{"compound": "W5Si3 on AlGaN2(0001)", "method": "ML-r2SCAN with HSE06 band edges", "remark": "this method failed a lab check", "Schottky barrier to the valence band [eV]": 2.57}
{"compound": "B3 Cr2 S4 Y7 Zr2", "space_group": "P2_1", "method": "ML-r2SCAN", "min. plasma freq. [eV]": 0.72}
{"compound": "RbCaBr3 (rubidium calcium bromide)", "space_group": "Pnma", "method": "ML-r2SCAN+rVV10", "maximum phonon wavenumber [cm⁻¹]": 249}
{"compound": "Pd2 Rh1 Sr1", "space_group": "P-31m", "method": "ML-r2SCAN", "percentage of solar radiation absorbed by an opaque slab [%]": 39.7}